{"compound": "Nb2Ag5Zn5 intermetallic", "space_group": "C2/m", "method": "ML-r²SCAN+rVV10", "K0 [GPa]": 126}
{"compound": "Tl2GeCl6", "space_group": "Fm-3m", "method": "ML-HSE", "estimated electronic band gap [eV]": 2.86}
{"compound": "bismuth copper selenide (Bi2CuSe4)", "space_group": "P4/ncc", "system": "diffusion of interstitial selenium, ion charge: -2, path: the easiest", "method": "ML-r²SCAN on a learned potential's paths", "activation barrier for hopping [eV]": 0.35}
{"compound": "Ru", "space_group": "P63/mmc", "system": "dilute Sn impurity", "method": "ML-r²SCAN", "impurity solution energy relative to its pure element [eV]": 0.83}
{"compound": "InPbI2Cl", "space_group": "Cmcm", "method": "ML-r²SCAN+rVV10", "remark": "without LO-TO splitting", "highest-frequency Γ mode without LO–TO splitting [cm-1]": 175}
{"compound": "Zn6Ti4Zr8Ca3Sr3O36", "space_group": "P-1", "method": "ML-r²SCAN", "optical dielectric constant calculated with r2SCAN": 4.78}
{"compound": "monolayer SnS on VN(100)", "method": "ML-r²SCAN+rVV10", "unrelaxed work of separation W_sep [J/m^2]": 0.66}
{"compound": "strontium aluminum ruthenium oxide (Sr4AlRuO8)", "space_group": "Cmmm", "system": "aluminum on the oxygen site", "method": "ML-r²SCAN with HSE06 band edges", "remark": "further charges may be stable", "(0/+) CTL above the VBM [eV]": 1.94}
{"compound": "AuGa2 on Cd2SeTe(001)", "method": "ML-r²SCAN", "interfacial energy γ [J/m^2]": 0.49}
{"compound": "Y4Zn10Ni3Ag2B", "space_group": "I4mm", "system": "(116) surface", "method": "ML-RPBE", "WF [eV]": 3.70}
{"compound": "cesium titanium oxide (Cs2Ti6O13)", "space_group": "C2/m", "method": "ML-HSE", "estimated electronic band gap [eV]": 4.47}
{"compound": "ordered Sn0.5Ge1.5Bi3W15", "space_group": "P4/mmm", "method": "ML-r²SCAN+rVV10", "estimated electronic band gap [eV]": 0.00}
{"compound": "(11-1)-oriented Ga2Ir11CoSc2B2 surface", "space_group": "Cm", "method": "ML-r²SCAN", "surface energy γ [J/m^2]": 2.37}
{"compound": "HfTe2–single-layer arsenene interface", "method": "ML-r²SCAN+rVV10", "unrelaxed work of separation W_sep [J/m^2]": 0.22}
{"compound": "erbium rhodium oxide (ErRhO4)", "space_group": "I41/amd", "system": "(112) slab", "method": "an ML model of the study of adsorption in HSE06+D4 (starting from r²SCAN's structures)", "E_ads of CO (HSE06+D4) [eV]": -1.39}
{"compound": "orthorhombic In4Te3(100) deposited on cubic TiPtGe(110)", "method": "ML-r²SCAN+rVV10", "remark": "this method failed a lab check", "separation work [J/m^2]": 1.79}
{"compound": "C24H20Fe3N10O10", "space_group": "P-1", "method": "ML-r²SCAN+rVV10", "mh* [m_e]": 20.9}
{"compound": "film of TiCu2Al on Si(110), with C segregated at the interface", "method": "ML-r²SCAN with HSE06 band edges", "remark": "this method failed a lab check", "n-SBH [eV]": 0.39}
{"compound": "C4H6N11NaO2", "space_group": "C2/c", "method": "ML-r²SCAN+rVV10", "mh* [m_e]": 10.0}
{"compound": "europium copper arsenide (EuCu4As2)", "space_group": "R-3m", "system": "(10-11) slab", "method": "ML-RPBE", "ΔE_OH* (RPBE) [eV]": -0.68}
{"compound": "Fm-3m SrCl2(110) on P42/n Ag4SiO4(101)", "method": "ML-r²SCAN+rVV10 with HSE06 band edges", "hole barrier from SrCl2 into Ag4SiO4 [eV]": -1.88}
{"compound": "Al(100)–single-layer GaS interface", "method": "ML-r²SCAN+rVV10", "unrelaxed work of separation W_sep [J/m^2]": 0.27}
{"compound": "non-crystalline Hf0.66Zn0.34O1.66", "method": "ML-r²SCAN+rVV10", "remark": "a learned potential made the glass", "ΔEf [eV per atom]": -3.17}
{"compound": "barium strontium iodide (Ba6SrI14)", "space_group": "R-3", "system": "vacant strontium site", "method": "ML-r²SCAN with HSE06 band edges", "remark": "further charges may be stable", "(−/0) CTL above the VBM [eV]": 1.15}